Surrogate-model predictions

P21/c SrBiO3(011) on Pnnm RuP2(001) by surrogate r2SCAN+rVV10 => work of separation 1.52 J m⁻²
Pm-3m Ti3AlN(100) on Fm-3m Co2MnGa(100) by surrogate r2SCAN+rVV10 => work of separation 5.38 J m⁻²
Ta-terminated Ta2B(001) with a Ce(111) overlayer by surrogate r2SCAN+rVV10 (remark: this method has passed no lab check, and failed one on pairs that react) => work of separation 3.13 J m⁻²
B2 TmTl(110)/tetragonal Hf2Si(101) stack by surrogate r2SCAN+rVV10 => work of separation 2.47 J m⁻²
Pm-3n Mo3Si(111) on R3m InSe(0001) by surrogate r2SCAN+rVV10 (remark: this method failed a lab check: work of separation) => work of separation 1.88 J m⁻²
orthorhombic Pd7Se4(100)/t-ZrO2(001) stack by surrogate r2SCAN+rVV10 (remark: this method failed a lab check: work of separation) => work of separation 1.06 J m⁻²
orthorhombic Sc2S3(001)/half-Heusler LiAlSi(110) stack by surrogate r2SCAN+rVV10 => work of separation 0.81 J m⁻²
cubic FeCo(110)/orthorhombic PdSe2(001) stack by surrogate r2SCAN+rVV10 (remark: this method failed a lab check: work of separation) => work of separation 1.8 J m⁻²
R-3m Y2C(0001) on R-3m AgInO2(01-12) by surrogate r2SCAN+rVV10 (remark: this method failed a lab check: work of separation) => work of separation 3.72 J m⁻²
orthorhombic NiSi(011)/HfO2(001) [Pbca] stack by surrogate r2SCAN+rVV10 (remark: this method failed a lab check: work of separation) => work of separation 1.52 J m⁻²
cubic MgAu(110)/cubic AgSbF6(100) stack by surrogate r2SCAN+rVV10 (remark: this method failed a lab check: work of separation) => work of separation 1.44 J m⁻²
hexagonal close-packed Os(0001)/bct In(110) stack by surrogate r2SCAN+rVV10 => work of separation 2.97 J m⁻²